# Values estimated by a neural network (not simulated directly)

ML-r2SCAN+rVV10 run on LiSc3Se4 (space group I4/mmm, #139), (100)-oriented surface finished: E_surf = 0.66 J/m²
ML-r2SCAN run on Rb4PoO4 (space group P-1, #2), (01-1)-oriented surface finished: E_surf = 0.23 J/m²
ML-r2SCAN+rVV10 run on BePtBr6 (space group P-1, #2), (001)-oriented surface finished: E_surf = 0.12 J/m²
ML-r2SCAN run on Zn4MnS5 (space group Cm), (010) surface finished: E_surf = 0.55 J/m²
ML-r2SCAN run on Ca3Mo2C (space group C2/c, #15), (101)-oriented surface finished: E_surf = 0.76 J/m²
ML-r2SCAN run on Ba24RuMo7O48 (space group P-1, #2), (101)-oriented surface finished: E_surf = 0.60 J/m²
ML-r2SCAN run on Ag3Co(CN)6 (space group P-31m, #162), (0001)-oriented surface finished: E_surf = 0.27 J/m²
ML-r2SCAN run on Y2W2O7 (space group R3m, #160), (11-20)-oriented surface finished: E_surf = 1.37 J/m²